Estimates for ideal, clean interfaces

Formula; Functional; Work of separation [J/m²]
Pm-3m RbCaF3(100) on Pm-3m SrTiO3(100); surrogate r²SCAN+rVV10; 1.06